Machine-learning estimates, not calculations

## monoclinic HfO2 in #14, N_i-N_i associate
surrogate HSE06 hybrid DFT results
binding energy (positive if they attract) (Fermi level at mid-gap): 1.32 eV

## 4H-SiC in #186, O_C-F_C associate
ML-estimated HSE06 hybrid DFT results
remark: shallow levels aren't counted
transition level below conduction band (+2/+1): 1.58 eV

## α-Al2O3 in R-3c, Li on Al's site next to Si on Al's site
estimated HSE06 hybrid DFT results
remark: shallow levels aren't counted
transition level above valence band (-1/-3): 7.77 eV